Machine-learning estimates for real and hypothetical materials (not simulated directly).

Calculations on monolayer BiOBr in contact with Td-WTe$_2$ with ML-r²SCAN+rVV10 with HSE06 band edges (remark: this method failed a lab check) yield an electron injection barrier of -0.16 eV.